Approximate values from a learned model:

[an ML model of a learned potential] glassy Ge0.11Te0.89: density = 5.60 g/cm³